Machine-learning estimates, not calculations

Within ML-estimated r2SCAN+rVV10, the K (100)/PrPt2 (100) interface is found to have a work of separation W_sep of 1.32 J/m^2. Within ML-estimated r2SCAN+rVV10, the Gd2BiO2 (101)/K2O (111) interface (remark: this method failed a lab check: work of separation) is found to have a work of separation W_sep of 1.25 J/m^2.